compound, symmetry, case, theory, result
BaLa2ZnO5, I4/mcm, at 300 K, ML-DFT (r2SCAN), lattice thermal conductivity without isotope scattering 2.48 W/m-K
SnHg2Se4, "I-4, tetragonal", at T = 300 K, ML-r2SCAN+rVV10, lattice thermal conductivity without isotope scattering 1.00 W/m-K
Ti2Pm2O7, "Fd-3m, cubic", -, ML-DFT (r2SCAN), direction-averaged phonon thermal conductivity of the isotopically pure crystal at room temperature from the Boltzmann transport equation with r2SCAN 1.80 W/m-K
Be3Li3As2P, "Cmme, orthorhombic", -, ML-r2SCAN+rVV10, direction-averaged phonon thermal conductivity of the isotopically pure crystal at room temperature from the Boltzmann transport equation with r2SCAN 5.0 W/m-K
Ca2CrTaO6, Pc, at 300 K, ML-r2SCAN+U, lattice thermal conductivity without isotope scattering 5.9 W/m-K
Al2CaSe4, "P2/m, monoclinic", at T = 300 K, ML-r2SCAN+rVV10, lattice thermal conductivity without isotope scattering 4.6 W/m-K
Cd4Te3S, P-43m, -, ML-r2SCAN+rVV10, direction-averaged phonon thermal conductivity of the isotopically pure crystal at room temperature from the Boltzmann transport equation with r2SCAN 3.4 W/m-K
TiCuPSe5, "P1, triclinic", -, ML-r2SCAN+rVV10, direction-averaged phonon thermal conductivity of the isotopically pure crystal at room temperature from the Boltzmann transport equation with r2SCAN 1.72 W/m-K